Te₀.₈₈Ge₀.₁In₀.₀₂ glass / ML-r2SCAN+rVV10 (remark: a learned potential made the glass) / Young's modulus 19 GPa
Te₀.₃₉Se₀.₃₇Ge₀.₂₄ glass / ML-r2SCAN+rVV10 (remark: a learned potential made the glass) / Young's modulus 17 GPa
amorphous Zr86Si14 oxide / ML-r2SCAN+rVV10 (remark: a learned potential made the glass) / Young's modulus 129 GPa
silicon yttrium titanium aluminum oxynitride glass (Y/(Si+Y+Ti+Al) = 0.18, Ti/(Si+Y+Ti+Al) = 0.13, Al/(Si+Y+Ti+Al) = 0.11, N/(N+O) = 0.42) / ML-r2SCAN+rVV10 (remark: a learned potential made the glass) / Young's modulus 139 GPa
non-crystalline W₀.₈₂Ta₀.₁₂Ti₀.₀₆ / ML-r2SCAN (remark: a learned potential made the glass; the modulus is about 15% above a fully relaxed glass's) / Young's modulus 209 GPa
amorphous Zn42In30Ge28 oxide / ML-r2SCAN+rVV10 (remark: a learned potential made the glass) / Young's modulus 90 GPa
non-crystalline Fe₀.₉₆B₀.₀₄ / ML-r2SCAN+rVV10 (remark: a learned potential made the glass) / Young's modulus 150 GPa
amorphous Hf44Zr27Al17Nb12 oxide / ML-r2SCAN+rVV10 (remark: a learned potential made the glass) / Young's modulus 138 GPa
Ti₀.₆₂Nb₀.₂₆Ge₀.₁₂O₂.₁₃ glass / ML-r2SCAN+rVV10 (remark: a learned potential made the glass) / Young's modulus 98 GPa
non-crystalline Co₀.₅₉P₀.₂₁Sr₀.₂ / ML-r2SCAN (remark: a learned potential made the glass; the modulus is about 15% above a fully relaxed glass's) / Young's modulus 75 GPa
amorphous Si37Sr29Ti18B16 oxide / ML-r2SCAN+rVV10 (remark: a learned potential made the glass) / Young's modulus 61 GPa
amorphous Sb35Si24S41 / ML-r2SCAN+rVV10 (remark: a learned potential made the glass) / Young's modulus 21 GPa
Ba₀.₅₂Si₀.₄₈O₁.₄₈ glass / ML-r2SCAN+rVV10 (remark: a learned potential made the glass) / Young's modulus 51 GPa
Ti₀.₇₇S₀.₂₃ glass / ML-r2SCAN+rVV10 (remark: a learned potential made the glass) / Young's modulus 125 GPa
Ta₀.₅Pb₀.₂₆Si₀.₂₄O₁.₉₉ glass / ML-r2SCAN+rVV10 (remark: a learned potential made the glass) / Young's modulus 59 GPa
Ge₀.₄₂Te₀.₂₇Se₀.₂S₀.₁₁ glass / ML-r2SCAN+rVV10 (remark: a learned potential made the glass) / Young's modulus 25 GPa